Surrogate-model predictions

Crystal	Functional	Remark	Work per unit area to separate the interface into two free surfaces [J m⁻²]
MoB2(10-14)/SiB3(110) junction	ML-estimated r2SCAN+rVV10	this method failed a lab check: work of separation	3
Hf(0001)/LuIr2(111) junction	ML-estimated r2SCAN+rVV10	-	6.01